Approximate values from a learned model for known or invented materials.

Q: What does ML-hybrid DFT (HSE06) give for a (001) slab of Ni6Ca3Se4O21 [P2_1/c] (from the bulk band edges)?
A: The ionization energy is 7.47 eV.

Q: What does ML-hybrid DFT (HSE06) give for a (001) slab of titania (TiO2) [P4_2/nmc] (from the bulk band edges)?
A: The ionization energy is 9.10 eV.

Task: estimate the ML-hybrid DFT (HSE06) result for a (01-15) slab of Si17C18 [R3] (from the bulk band edges).
Answer: ionization energy 6.18 eV

Task: estimate the ML-hybrid DFT (HSE06) result for a (31-1) slab of Ce3Ba2O8 [C2/m] (from the bulk band edges).
Answer: ionization energy 6.32 eV

Task: estimate the ML-hybrid DFT (HSE06) result for the (10-14) surface of LiBiF6 [R-3] (from the bulk band edges).
Answer: ionization energy 12.06 eV

Q: What does ML-DFT (r2SCAN) give for the (10-1) surface of SiAs2S5 [P-1] (from the bulk band edges)?
A: The ionization energy is 6.11 eV.

Q: What does ML-DFT (r2SCAN) give for a (100) slab of Zn3Na2S4 [Ibam] (from the bulk band edges)?
A: The ionization energy is 5.75 eV.

Q: What does ML-hybrid DFT (HSE06) give for a (102) slab of Cu2AgPS4 [I-42m] (from the bulk band edges)?
A: The ionization energy is 6.10 eV.